Machine-learning estimates, not calculations

Within estimated DFT-HSE06, interstitial vanadium diffusion in rutile stannic oxide (q = +1) is found to have a migration barrier of 1.04 eV.

Ta atom at an interstitial site in the +2 charge state in GaSb [F-43m] (zinc-blende) was studied in ML-predicted r2SCAN, where its rate-limiting migration barrier equals 1.56 eV.

Within ML-estimated HSE06, the Cr interstitial carrying total charge +3 in InP (zinc-blende) is found to have an energy barrier for diffusion (excluding formation) of 1.51 eV.

Mo interstitial with charge 0 in BAs (zinc-blende) was studied in ML-HSE06, where its hopping barrier for long-range diffusion equals 2.71 eV.